SrNiC in P42/mmc by ML-r2SCAN → predicted band gap E_g 0.0 eV